Surrogate-model predictions

According to ML-predicted HSE06, the first-neighbour pair formed by P on the O sublattice and one Ag atom in place of a host Si atom in low quartz (SiO2) has a complex binding energy, Ag_Si(-3) + P_O(-1) → Ag_Si–P_O(-4) of -0.94 eV.

At the ML-HSE06 level, the Hf_Zr-In_Zr pair in monoclinic ZrO2 (space group P21/c) shows a complex binding energy, Hf_Zr(0) + In_Zr(-1) → Hf_Zr–In_Zr(-1) of 0.01 eV.

According to ML-predicted HSE06, the nearest-neighbour pair of a single S atom replacing O and a single Y atom replacing Hf in monoclinic HfO2 has a fixed-charge binding energy (q = -2) of 0.11 eV.

According to ML-HSE06, a single Mg atom replacing C with interstitial N as its nearest neighbour in diamond has an energy released by the reaction Mg_C(0) + N_i(+1) → Mg_C–N_i(+1) of 4.59 eV.

According to estimated HSE06, the La_Hf-Zn_Zr complex in HfZrO4 (space group Pc) (an ordered alloy) has a pair binding energy (La_Hf(0) + Zn_Zr(+1) → La_Hf–Zn_Zr(+1)) of 1.18 eV.

At the ML-predicted HSE06 level, Mg at a site normally held by Ga immediately neighbouring a single C atom replacing Ga in monoclinic Ga2O3 shows a binding energy (positive if they attract) (C_Ga(+2) + Mg_Ga(0) → C_Ga–Mg_Ga(+2)) of 0.72 eV.

According to estimated HSE06, the nearest-neighbour pair of the Si monovacancy and a single Na interstitial in silicon has a E_B (neutral) of 1.45 eV.

At the surrogate HSE06 level, the As_N-As_N complex in wurtzite AlN shows a pair binding energy for a Fermi level at the valence band's top of -0.38 eV.

At the ML-estimated HSE06 level, a complex of Ge at a Ga site and a Ga vacancy in zinc-blende GaAs shows a binding energy at E_F = the valence band's top of 0.15 eV.